Machine-learning estimates, not calculations

estimated r2SCAN+rVV10 run on Fm-3m Ni(100) on Fm-3m Mg2Sn(110) (remark: this method failed a lab check: work of separation) finished: work of separation = 2.5 J/m^2
estimated r2SCAN+rVV10 run on NaMgF3(101) (Pnma) with a Cu2ZnSnS4(001) (I-4) overlayer finished: work of separation = 0.8 J/m^2
estimated r2SCAN+rVV10 run on Ti2O3(0001) (R-3c) with a Nb3Sn(111) (Pm-3n) overlayer finished: work of separation = 2.6 J/m^2
estimated r2SCAN+rVV10 run on ScNi2(110) (Fd-3m) with a Nb(110) (Im-3m) overlayer finished: work of separation = 4.2 J/m^2
estimated r2SCAN+rVV10 run on ScGe(001) (Cmcm) with a VH2(111) (Fm-3m) overlayer finished: work of separation = 1.8 J/m^2
estimated r2SCAN+rVV10 run on RuO2(101) (P4_2/mnm) with a La10Si8O3(10-10) (P6/mmm) overlayer finished: work of separation = 3.2 J/m^2
estimated r2SCAN+rVV10 run on Cmcm ScSi(111) on R-3m Ti5Al2C3(0001) finished: work of separation = 3.4 J/m^2
estimated r2SCAN+rVV10 run on Bi4Si3O12(110) (I-43d) with a Fe(110) (Im-3m) overlayer (remark: this method failed a lab check: work of separation) finished: work of separation = 1.3 J/m^2
estimated r2SCAN+rVV10 run on HfSi(210) (Pnma) with a TiW(100) (Fd-3m) [bcc (100)] overlayer finished: work of separation = 3.3 J/m^2
estimated r2SCAN+rVV10 run on Ca(100) (Fm-3m) with a Ti8C5(01-12) (R-3m) overlayer finished: work of separation = 1.4 J/m^2
estimated r2SCAN+rVV10 run on MgB2(10-11) (P6/mmm) with a ZrRu(100) (Pm-3m) overlayer finished: work of separation = 4.1 J/m^2
estimated r2SCAN+rVV10 run on ZrTe(11-20) (P-6m2) with a CuSe2(010) (Pnnm) overlayer finished: work of separation = 1.7 J/m^2
estimated r2SCAN+rVV10 run on YZn(110) (Pm-3m) with a Co2Si(100) (Pnma) overlayer finished: work of separation = 4.2 J/m^2
estimated r2SCAN+rVV10 run on P-3m1 ZrS2(0001) on R-3c AlF3(0001) finished: work of separation = 0.1 J/m^2
estimated r2SCAN+rVV10 run on P6/mmm TaB2(10-11) on Pm-3m VTc(100) finished: work of separation = 5 J/m^2
estimated r2SCAN+rVV10 run on Pm-3n V3Ge(100) on Pnnm Zr2Se(010) finished: work of separation = 3 J/m^2
estimated r2SCAN+rVV10 run on LaRh(010) (Cmcm) with a MgAu(100) (Pm-3m) overlayer finished: work of separation = 2 J/m^2
estimated r2SCAN+rVV10 run on I4/mcm Hf2Si(101) on P-3m1 HfS2(0001) (remark: this method failed a lab check: work of separation) finished: work of separation = 1.3 J/m^2
estimated r2SCAN+rVV10 run on ThOTe(001) (P4/nmm) with a Cu2ZnSnSe4(001) (I-4) overlayer finished: work of separation = 0.6 J/m^2
estimated r2SCAN+rVV10 run on GaSe(0001) (P6_3/mmc) with a Na2O(111) (Fm-3m) overlayer finished: work of separation = 0.3 J/m^2
estimated r2SCAN+rVV10 run on SnO2(110) (P4_2/mnm) with a V(100) (Im-3m) overlayer (remark: this method failed a lab check: work of separation) finished: work of separation = 3.3 J/m^2
estimated r2SCAN+rVV10 run on spinel-type MgAl2O4(001) with an AgMg(110) overlayer (remark: this method failed a lab check: a work of adhesion's change between two substrates) finished: work of separation = 0.5 J/m^2
estimated r2SCAN+rVV10 run on Ni(111) (Fm-3m) with a TiC(100) (Fm-3m) overlayer finished: work of separation = 3.5 J/m^2
estimated r2SCAN+rVV10 run on SiC2N4(100) (Pn-3m) with a CaHI(001) (P4/nmm) overlayer finished: work of separation = 0.4 J/m^2